Surrogate-model predictions

ML-HSE06 predicts that C on O's site next to Cu on Zr's site in HfZrO4 [Pc] (an ordered alloy) has a binding energy (positive if they attract) (C_O(+5) + Cu_Zr(-2) → C_O–Cu_Zr(+3)) of 4.5 eV.